Estimates, from a fitted model

For each compound: ML-estimated thermal conductivity [W/(m K)]; ML-estimated incompressibility [GPa]
RbNa2I3: 0.93, 14
TeS: 1.91, 17
K3Y3Bi4P6O27: 1.55, 68
Rb3BSe3: 0.76, 13
In0.98Ga0.02N: 55, 130
Nd2Mg13ZrSe10S8: 1.37, 58
Al3HoC3: 10.0, 160
Li0.72Ag0.28InSe2: 1.74, 38
SrSi3O7: 2.22, 110
ZnSnP1.7As0.3: 3.50, 69
Ta2HgS6: 3.11, 42
Ge2Cu: 39.3, 90
Ba8Fe8O23: 4.32, 120
BSn2As: 18.4, 80
GeS2Pb: 0.84, 41
Si3Br0.02N3.69O0.22: 32.6, 230
NiAgSnS4: 1.02, 74
Pr2Ge2O7: 2.16, 130
MgNiI2Br2: 1.18, 18
Al2V4Ag3H3O16: 1.20, 76
Ba5Mn3Sn6GeB2: 1.38, 46
Li0.3TaS1.8O0.2: 2.25, 90
TiLiSb: 3.28, 62
Y6NiBi2: 2.82, 58